Formula & Space group & System & Method & Remark & Result \\
\hline
ScZr$_3$BC$_3$(111) surface & Pm$\bar{3}$m & - & ML-RPBE & - & adsorption energy of H by RPBE -1.07 eV \\
Ba4Cu3O10 & P21/c & (010) surface & ML-RPBE & - & adsorption energy of OH by RPBE 0.93 eV \\
amorphous zirconium-gold-phosphorus (49 at.% Zr, 35 at.% Au and 16 at.% P) & - & - & ML-DFT-r2SCAN & a learned potential made the glass & density 10.20 g/cm³ \\
Li$_3$In$_4$Bi$_3$Te$_8$Se$_4$ & R$\bar{3}$m & - & ML-r2SCANh & - & static dielectric constant 37.7 \\
amorphous Ga-Al-Ge-O (cation ratio Ga:Al:Ge = 52:26:22) & - & - & ML-r2SCAN+rVV10 & a learned potential made the glass & Young's modulus 113 GPa \\
Sb$_2$Te$_3$ monolayer supported on Bi(01$\bar{1}$2) & - & - & ML-r2SCAN+rVV10 with HSE06 band edges & this method failed a lab check & electron barrier -0.15 eV \\
Tc impurity in Al at T = 400 K & - & - & ML-DFT-r2SCAN & - & free energy of segregation to grain boundaries -0.29 eV \\
PaHfC$_2$ & Pnma & - & ML-DFT-r2SCAN & - & plasma frequency 2.56 eV \\
TaNbSb8 & P4/mcc & - & ML-r2SCAN+rVV10 & - & predicted band gap 0.00 eV \\
BeNb$_3$ & P6$_3$/mmc & - & ML-DFT (LDA) & - & shear modulus 41.4 GPa \\
AlS & P-6m2 & - & ML-r2SCAN+rVV10 & - & bulk modulus 34.2 GPa \\
V$_{15}$SbP$_{64}$ & C2 & - & ML-DFT-r2SCAN & - & electronic permittivity 17.2 \\